These notes report only estimates from a machine-learned model of what the named methods would give, not calculations or measurements. Some random noise has been added.

This section concerns the B interstitial at the interface that SiGe(100) forms with amorphous SiO1.22N0.52 (remark: an idealized interface; a learned potential made the glass), whose segregation energy (energy change on moving the dopant from inside the semiconductor to its most stable interface site) in surrogate r2SCAN is -4.9 eV.
For the solute segregation energy (energy with the dopant at its preferred interface site less that with it in the semiconductor) for one Mn atom in an interstitial position at the boundary between Si(111) and a film of Ta2Co (remark: an idealized interface), the surrogate r2SCAN value is -2.5 eV.
Evaluating the segregation energy per dopant atom for YGe (CrB type) on Si(100) with the Ru interstitial at the interface (remark: an idealized interface) with surrogate r2SCAN gives -2.6 eV.
Property: interfacial segregation energy; system: a single Mn interstitial at the boundary between Si3Ge(001) and a film of amorphous Ga2O3 (remark: an idealized interface; a learned potential made the glass); surrogate r2SCAN value: -0.02 eV.
The surrogate r2SCAN prediction for the best-site segregation energy of an extra Ni atom between lattice sites placed at the ReSi-on-SiGe(100) interface (remark: an idealized interface) is about -1.53 eV.
For a system consisting of the C-on-Si substitution sitting between the Tl (hcp) film and the Si(100) surface (remark: an idealized interface), the surrogate r2SCAN interface segregation energy is about -0.1 eV.
Going by surrogate r2SCAN, the best-site segregation energy for substitutional In at the interface of ZrC on Si(111) (remark: an idealized interface) should be -1.33 eV.
